Compound	Space group	Method	Modulus of elasticity in shear [GPa]
Zn3NiTi2O9 (zinc nickel titanium oxide)	P3c1, trigonal	ML-r2SCAN meta-GGA	84